Crystal & Functional & Remark & Result \\
\hline
interface of Si$_{1-x}$Ge$_x$ (x = 0.75) with Si$_{1-x}$Ge$_x$ (x = 0.59375), pseudomorphic on Si(110) & ML-HSE06 + SOC & this method failed a lab check & valence band offset (Si$_{0.25}$Ge$_{0.75}$ relative to Si$_{0.40625}$Ge$_{0.59375}$) 0.17 eV \\
interface of Zn$_{0.125}$Mg$_{0.875}$S$_{0.75}$Te$_{0.25}$ with In$_{0.5625}$Ga$_{0.4375}$As$_{0.125}$P$_{0.5625}$Sb$_{0.3125}$, pseudomorphic on GaSb(001) & ML-HSE06 + SOC & this method failed a lab check & valence band offset (Zn$_{0.125}$Mg$_{0.875}$S$_{0.75}$Te$_{0.25}$ relative to In$_{0.5625}$Ga$_{0.4375}$As$_{0.125}$P$_{0.5625}$Sb$_{0.3125}$) -1.26 eV \\
interface of Ge with MgSe, pseudomorphic on GaAs(110) & ML-HSE06 + SOC & this method failed a lab check & valence band offset (Ge relative to MgSe) 2.24 eV \\
interface of In$_{0.875}$Ga$_{0.125}$As$_{0.875}$P$_{0.125}$ with In$_{0.4375}$Al$_{0.5}$Ga$_{0.0625}$As$_{0.75}$Sb$_{0.25}$, pseudomorphic on In$_{0.375}$Al$_{0.625}$As(001) & ML-HSE06 + SOC & this method failed a lab check & valence band offset (In$_{0.875}$Ga$_{0.125}$As$_{0.875}$P$_{0.125}$ relative to In$_{0.4375}$Al$_{0.5}$Ga$_{0.0625}$As$_{0.75}$Sb$_{0.25}$) -0.06 eV \\
In0.6875Al0.3125P/In0.4375Al0.5625As0.5P0.5 on GaAs(001) & ML-HSE06 + SOC & this method failed a lab check & valence band offset (In$_{0.6875}$Al$_{0.3125}$P relative to In$_{0.4375}$Al$_{0.5625}$As$_{0.5}$P$_{0.5}$) -0.11 eV \\
interface of In$_x$Ga$_{1-x}$P (x = 0.6875) with GaAs, pseudomorphic on InP(110) & ML-HSE06 + SOC & this method failed a lab check & valence band offset (In$_{0.6875}$Ga$_{0.3125}$P relative to GaAs) -0.48 eV \\
interface of GaP with GaAs, pseudomorphic on GaAs(001) & ML-HSE06 + SOC & this method failed a lab check & valence band offset (GaP relative to GaAs) -0.28 eV \\
interface of Al$_{0.9375}$Ga$_{0.0625}$As$_{0.5625}$P$_{0.4375}$ with In$_x$Al$_{1-x}$As (x = 0.625), pseudomorphic on In$_{0.625}$Al$_{0.375}$As(001) & ML-HSE06 + SOC & this method failed a lab check & valence band offset (Al$_{0.9375}$Ga$_{0.0625}$As$_{0.5625}$P$_{0.4375}$ relative to In$_{0.625}$Al$_{0.375}$As) -0.19 eV \\
interface of In$_x$Ga$_{1-x}$P (x = 0.9375) with GaP$_{1-x}$Sb$_x$ (x = 0.375), pseudomorphic on In$_{0.5}$Al$_{0.5}$As(001) & ML-HSE06 + SOC & this method failed a lab check & valence band offset (In$_{0.9375}$Ga$_{0.0625}$P relative to GaP$_{0.625}$Sb$_{0.375}$) -0.70 eV \\
interface of Al$_x$Ga$_{1-x}$As (x = 0.75) with In$_{0.5}$Al$_{0.375}$Ga$_{0.125}$P, pseudomorphic on GaAs(001) & ML-HSE06 + SOC & this method failed a lab check & valence band offset (Al$_{0.75}$Ga$_{0.25}$As relative to In$_{0.5}$Al$_{0.375}$Ga$_{0.125}$P) 0.28 eV \\
interface of Al$_x$Ga$_{1-x}$As (x = 0.625) with Al$_{0.1875}$Ga$_{0.8125}$As$_{0.875}$P$_{0.125}$, pseudomorphic on InAs(110) & ML-HSE06 + SOC & this method failed a lab check & valence band offset (Al$_{0.625}$Ga$_{0.375}$As relative to Al$_{0.1875}$Ga$_{0.8125}$As$_{0.875}$P$_{0.125}$) -0.20 eV \\
interface of InP with Al$_{0.6875}$Ga$_{0.3125}$As$_{0.5}$Sb$_{0.5}$, pseudomorphic on InP(001) & ML-HSE06 + SOC & this method failed a lab check & valence band offset (InP relative to Al$_{0.6875}$Ga$_{0.3125}$As$_{0.5}$Sb$_{0.5}$) -0.55 eV \\
interface of In$_x$Al$_{1-x}$As (x = 0.375) with AlAs, pseudomorphic on InP$_{0.75}$Sb$_{0.25}$(001) & ML-HSE06 + SOC & this method failed a lab check & valence band offset (In$_{0.375}$Al$_{0.625}$As relative to AlAs) 0.08 eV \\
interface of Zn$_{0.625}$Mg$_{0.375}$S$_{0.125}$Se$_{0.875}$ with GaAs, pseudomorphic on GaAs(001) & ML-HSE06 + SOC & this method failed a lab check & valence band offset (Zn$_{0.625}$Mg$_{0.375}$S$_{0.125}$Se$_{0.875}$ relative to GaAs) -1.28 eV \\
Si0.96875Sn0.03125/Si0.65625Ge0.34375 on Si0.4375Ge0.5625(001) & ML-HSE06 + SOC & this method failed a lab check & valence band offset (Si$_{0.96875}$Sn$_{0.03125}$ relative to Si$_{0.65625}$Ge$_{0.34375}$) -0.13 eV \\
In0.5625Al0.4375As/MgSe0.875Te0.125 on InP(001) & ML-HSE06 + SOC & this method failed a lab check & valence band offset (In$_{0.5625}$Al$_{0.4375}$As relative to MgSe$_{0.875}$Te$_{0.125}$) 1.18 eV \\